Estimates, from a fitted model

For each compound: ML-estimated room-temperature thermal conductivity [W/(m K)]; ML-estimated enthalpy of formation [eV per atom]
sodium vanadium oxide Na3VO4: 2.62 -2.31
barium strontium cerium silicide BaSrCe2Si3: 1.23 -0.65
BaZnPS3F: 1.04 -1.63
KTlBr6O2F6 (space group Pa-3): 0.63 -1.02
CeScSn intermetallic: 2.49 -0.73
sodium samarium silver telluride NaSm2Ag9Te8: 0.311 -0.59
Y0.61Zr0.39O1.926 (space group Fm-3m): 2.95 -3.80
HfNiSb: 11.0 -0.67
titanium zirconium selenide Ti0.997Zr0.01Se2: 3.88 -1.22
NaO1.84S0.03: 2.11 -1.03
CaCo2O2Cl2: 2.82 -1.86
barium strontium fluoride Ba0.88Sr0.12F2: 3.37 -4.18
Na2Sb6Cl2O9: 1.59 -1.56
Tl3NbS3.9Se0.1: 0.405 -0.68
cesium calcium antimonide CsCaSb (space group P6_3mc, hexagonal): 1.18 -0.93
GdFeTe2O: 1.49 -1.48